Estimates only: a machine-learned model predicted what each named method would give, and no value below is a calculation or measurement. Some random noise has been added.

The ML-HSE06 value of the pair binding strength (energy by which the neutral pair lies below its separate neutral constituents) for an extra C atom between lattice sites next to Sb on the Ge sublattice in Ge (Fd-3m) is 0.66 eV.
For silicon containing a single Al atom replacing Si and one Ti atom in an interstitial position as nearest neighbours, the complex binding energy (sum of the two neutral formation energies minus that of the neutral pair) expected from ML-HSE06 is 1.8 eV.
For reference, the ML-HSE06 binding energy (cost of moving the two defects far apart, all species neutral) for a pair of adjacent defects in 3C-SiC comprising Ga on the Si sublattice and As on the C sublattice is about 2.59 eV.
Within ML-r2SCAN, the interfacial work of separation for VB(111) (CrB structure) coated with Os(0001), with H at 4.8 atoms per nm² at the boundary (remark: not checked against measurements) comes to about 3.82 J/m².
Modelling an extra Cr atom between lattice sites at the plane of contact between Ta and SiGe(001) (remark: an idealized interface) with ML-r2SCAN, one finds that the dopant segregation energy is -2.3 eV.
For one S atom in place of a host Si atom at the junction of ZrW2 (relaxed from COD 1540828) and Si(110) (remark: an idealized interface), the segregation energy (best interface site versus semiconductor bulk, negative values favour pile-up) expected from ML-r2SCAN is about -2.7 eV.
Going by ML-r2SCAN, the relaxed work of separation (impurity left on the energetically preferred surface) for W(110) on TaN-ended TaN(10-11) (tungsten carbide structure) with O at an areal density of 11.1 nm^-2 where the two meet (remark: not checked against measurements) should be 1.5 J/m².
Note that the ML-HSE06 incremental binding energy (separate cluster and interstitial minus the combined complex, all neutral) for the defect in Si (Fd-3m) made by adding interstitial Co to the vacancy-centred Ge4V cluster is 3.1 eV.
With the ML-r2SCAN+rVV10 functional, the work of separation (relaxed, with the impurity staying on whichever surface gives the lower energy) for the Cu(111)/LiNbO3(11-20) (lithium niobate structure) interface with 7.3e14 Cr atoms per square centimetre (remark: this method failed a lab check: a work of adhesion's change between two substrates) works out to 1.7 J/m².
Entry for silicon containing a substitutional Au atom and Cu at a site normally held by Si as nearest neighbours: ML-HSE06 binding energy (neutral pair relative to its separate neutral parts, positive if bound) = about 0.9 eV.
Modelling the Ru_i defect bound to a single C3V defect in Si (remark: all defects neutral) with ML-HSE06, one finds that the incremental interstitial binding energy is about 2.5 eV.
If you need the neutral complex binding energy for a pair of adjacent defects in bulk 2H-MoS2 comprising the Co interstitial and Ti substituting for Mo, ML-HSE06 gives 1.06 eV.
Entry for the centre in polar orthorhombic HfO2 resulting from the capture of a single C interstitial by a vacant O site: ML-HSE06 binding energy (cost of moving the two defects far apart, all species neutral) = 4.5 eV.
Result for the Cu/Si(110) heterointerface hosting the Au_i defect (remark: an idealized interface), ML-r2SCAN level, dopant segregation energy (positive if the dopant prefers the semiconductor interior to every interface site): -2.1 eV.
ML-HSE06 association energy (energy released on pairing, with all species neutral) for the Hf_Ge substitutional defect and Se occupying one Ge site on neighbouring sites in germanium: 1.2 eV.
In this work, the pair dissociation energy (energy needed to split the neutral pair into isolated neutral defects) for a single Sc atom replacing B and the N interstitial in adjacent positions in the cubic BN lattice at the ML-HSE06 level is 1.0 eV.
Our ML-HSE06 estimate of the pairwise binding energy for the first-neighbour pair formed by Cd on the Al sublattice and interstitial vanadium in AlAs (F-43m) (remark: all defects neutral) is 2.5 eV.
